Estimates for ideal, clean interfaces

## tetragonal NbP(001)/cubic HfC(100) interface
ML-predicted r2SCAN+rVV10 results
ideal work of separation (W_sep): 5.12 J/m²

## rhombohedral Bi₃Se₄(0001)/tetragonal Y₂BiO₂(103) interface
ML-predicted r2SCAN+rVV10 results
ideal work of separation (W_sep): 0.84 J/m²

## tetragonal Zr₉S₂(001)/tetragonal TaAs(001) interface
ML-predicted r2SCAN+rVV10 results
ideal work of separation (W_sep): 4.49 J/m²

## cubic Li₃Sb(111)/cubic AlAs(111)A interface
ML-predicted r2SCAN+rVV10 results
ideal work of separation (W_sep): 1.1 J/m²

## trigonal Nd₂O₂Se(0001)/rhombohedral InF₃(0001) interface
ML-predicted r2SCAN+rVV10 results
ideal work of separation (W_sep): 1.05 J/m²

## cubic ScAl₃(100)/tetragonal W₂B(211) interface
ML-predicted r2SCAN+rVV10 results
ideal work of separation (W_sep): 4.08 J/m²

## cubic BeSe(100)/monoclinic ScNbO₄(110) interface
ML-predicted r2SCAN+rVV10 results
ideal work of separation (W_sep): 1.43 J/m²

## Cmcm AgCuS(001) on P-3m1 SrZn2P2(0001)
ML-predicted r2SCAN+rVV10 results
ideal work of separation (W_sep): 1.21 J/m²

## P42/mnm MnF2(100) on Pn-3m Ag2O(100)
ML-predicted r2SCAN+rVV10 results
ideal work of separation (W_sep): 0.95 J/m²

## orthorhombic Ir₃Si₄(100)/tetragonal Zr₃Te(100) interface
ML-predicted r2SCAN+rVV10 results
ideal work of separation (W_sep): 3.47 J/m²

## orthorhombic Ca₂SiO₄(110)/hexagonal ZnO(101̄0) interface
ML-predicted r2SCAN+rVV10 results
ideal work of separation (W_sep): 1.07 J/m²

## hexagonal La(0001)/orthorhombic BaTiO₃(010) interface
ML-predicted r2SCAN+rVV10 results
remark: this method failed a lab check: work of separation
ideal work of separation (W_sep): 1.88 J/m²